# ML estimates for materials that may not exist (not first-principles results)

We ran ML-r2SCAN with HSE06 band edges on a Ti-on-Sr antisite defect in SrTiF6 in I4/m (remark: further charges may be stable) and found that its (0/-) level relative to the valence band maximum is 6.65 eV.
When Sb on Ge's site in GeSe2 in Fdd2 is calculated with ML-r2SCAN+rVV10 with HSE06 band edges (remark: further charges may be stable), the (0/-) level relative to the valence band maximum is 1.46 eV.
We ran ML-r2SCAN with HSE06 band edges on Sc-site Mn in Sc2S3 in Fddd (remark: further charges may be stable) and found that its (0/-) level relative to the valence band maximum is 1.18 eV.
When Tb on Al's site in Al4GeSiTe2 in P3m1 is calculated with ML-r2SCAN with HSE06 band edges (remark: further charges may be stable; 4f levels left out), the (0/-) level relative to the valence band maximum is 1.24 eV.